Approximate values: calculated results with some random noise added.

The predicted transition level above valence band (-2/-3) for beryllium replacing silicon neighboring scandium replacing silicon in 4H-SiC (remark: Be_Si–Sc_Si can rearrange into a lower defect), using approximate r²SCAN, is about 1.87 eV.
When Co migration by the vacancy mechanism in Nb (Im-3m, bcc, on Nb's site, paired with a vacancy of Nb) is treated with approximate r²SCAN, the top of the highest hop in which the guest moves is about 1.02 eV.
The approximate r²SCAN result for the migration barrier (in all three dimensions) of Ge_i diffusion in AlAs (net charge 0) is about 0.6 eV.
For the interface of β-Ga1.75In0.25O3 with β-AlGa0.75In0.25O3 on β-Ga2O3(001) (remark: this method failed a lab check: barrier for holes), the hole barrier from the first layer into the second expected from approximate dielectric-dependent hybrid with spin–orbit coupling is about 0.1 eV.
System: vacancy-mediated vanadium diffusion on the ruthenium sublattice in Ru; functional: approximate r²SCAN; activation energy of diffusion: 4.9 eV.
When a CF/In2Se3-oct heterobilayer is treated with approximate r2SCAN+rVV10 with HSE06 band edges, the electron barrier from the lower sheet into the upper is 1.28 eV.
The migration barrier (along [0 0 1]) that approximate HSE06 assigns to diffusion of the Hf_Ti-V_Ti complex in TiO2 (P42/mnm, No. 136, rutile, net charge -4) is about 2.22 eV.
Next is fluorine replacing oxygen neighboring phosphorus replacing germanium in α-quartz GeO2 (P3121, No. 152), where approximate HSE06 puts the metastable transition level above valence band (+2/+1) at about 4.86 eV.
With the approximate r2SCAN with HSE06 band edges functional, the electron barrier for InAlAs2(110) with a Hf2Si overlayer (remark: this method failed its lab check) works out to 0.12 eV.
In approximate HSE06 with spin–orbit coupling, the hole barrier from the first layer into the second associated with the interface of Ge0.25Si0.75 with Ge0.71875Si0.28125 on Si0.75Ge0.25(001) is about -0.51 eV.
